Rough figures, taken from calculations and perturbed at random.

For the Zr-O pair (Zr_Y–O_i) in bixbyite yttrium sesquioxide, the transition level ε(+/-) measured down from the CBM at the approximate HSE06 level of theory is about 3.22 eV.
Checked the approximate r²SCAN barrier to long-range migration in three dimensions for migration of the Mo interstitial in gallium monoarsenide (charge state 0) (remark: If the spin changes on the way, to 4 unpaired electrons, the barrier in r2SCAN could be as low as 1.26 eV; If the spin changes on the way, to 4 unpaired electrons, the barrier in HSE06 could be as low as 1.27 eV; If the spin changes on the way, to 2 unpaired electrons, the barrier in r2SCAN in the smaller cell could be as low as 1.69 eV) and got 2.0 eV.
Method: approximate r²SCAN; property: metastable transition level ε(2+/+) measured from the VBM; structure: Y on Ca's site next to interstitial H in CaF2 (Fm-3m) (remark: Y_Ca–H_i(+2) is lower with its parts further apart); value: about 4.4 eV.
Q: What is the approximate r2SCAN+rVV10 with HSE06 band edges conduction band offset ΔE_c (positive if lower in HfS2) for PtSe2 on HfS2? A: about 1.20 eV.
Our approximate r²SCAN estimate of the upper-bound estimate of the three-dimensional migration energy barrier for Sb migration by the vacancy mechanism in SiC (P63mc, 4H, on Si's site, paired with a vacancy of Si, charge -2, unpaired electrons: 1) is about 3.7 eV.
The short answer is that the approximate r²SCAN segregation energy relative to bulk germanium for interstitial Na at the Ge/Si0.25Ge0.75(001) interface (0.79 × 10¹⁴ atoms per square centimeter) (remark: the alloy is an ordered stand-in) is about 0.05 eV.
In the case of WSSe on PtSTe (remark: this method failed a lab check: barrier for holes), the valence band offset ΔE_v (positive if lower in WSSe) from approximate r2SCAN+rVV10 with HSE06 band edges is 0.42 eV.
System: crystalline Au3Ni/HfO2, with 4.5 O/nm² at the interface (remark: a learned potential made the glass); functional: approximate r²SCAN; W_sep (unrelaxed): about 2.6 J m-2.
Going by approximate r2SCAN+rVV10, the ideal work of separation (W_sep) for R-3m BaTiF6(10-10) on P42/nmc ZrO2(001) should be about 1.2 J m-2.
According to approximate r2SCAN+rVV10 with HSE06 band edges, the valence band offset ΔE_v (positive if lower in InN) for a tetragonal BaSe3(100)/hexagonal InN(0001)A stack equals 0.66 eV.
Modelling crystalline MoW/HfSiO4, with 7 O/nm² at the interface (remark: a learned potential made the glass) with approximate r²SCAN, one finds that the W_sep (unrelaxed) is about 0.81 J m-2.
According to approximate r²SCAN, the Gibbs free energy of grain boundary segregation for Ba in Pd at 850 K equals about -1.12 eV.
